Crystal	Method	Remark	W_sep [J/m²]
P63/mmc Mg(0001) on Ia-3 La2O3(110)	ML-r²SCAN+rVV10	this method failed a lab check	0.80